Machine-learning estimates, not calculations

Crystal & Theory & Remark & Result \\
\hline
Fm-3m NiSi2(111) on Imm2 Cu2SnTe3(101) & estimated r²SCAN+rVV10 & - & work of separation (WoS) 1.2 J/m² \\
TiN(001)/Si$_3$N$_4$(10$\bar{1}$0) (α-silicon nitride structure) & estimated r²SCAN+rVV10 & this method failed its lab check & interfacial cleavage energy 1.7 J/m² \\
Pnma BiCuS2(001) on C2/c LaNbO4(110) & estimated r²SCAN+rVV10 & - & work of separation (WoS) 0.7 J/m² \\
orthorhombic CoB(210) on cubic TbHg(100) & estimated r²SCAN+rVV10 & - & work of separation (WoS) 3.4 J/m² \\
P6/mmm AlB2(0001) on Pm-3n Nb3Au(110) & estimated r²SCAN+rVV10 & - & work of separation (WoS) 4.9 J/m² \\
cubic NdB$_6$(111) on cubic Ir(110) & estimated r²SCAN+rVV10 & - & work of separation (WoS) 3.5 J/m² \\
P42/mnm CrO2(100) on P42/mnm RuO2(101) & estimated r²SCAN+rVV10 & - & work of separation (WoS) 1.3 J/m² \\
hexagonal Hf(0001) on cubic PbSe(100) & estimated r²SCAN+rVV10 & this method failed a lab check: work of separation & work of separation (WoS) 2.7 J/m² \\
cubic Fe(100) on tetragonal K$_2$MgH$_4$(001) & estimated r²SCAN+rVV10 & this method failed a lab check: work of separation & work of separation (WoS) 0.3 J/m² \\
R-3m KLaS2(10-14) on P42/mnm TiO2(110) & estimated r²SCAN+rVV10 & - & work of separation (WoS) 0.6 J/m² \\
cubic ScAl$_3$(110) on tetragonal MgSiAs$_2$(101) & estimated r²SCAN+rVV10 & this method failed a lab check: work of separation & work of separation (WoS) 1.9 J/m² \\
hexagonal Ru(10$\bar{1}$1) on orthorhombic PtF$_4$(010) & estimated r²SCAN+rVV10 & this method failed a lab check: work of separation & work of separation (WoS) 3.1 J/m² \\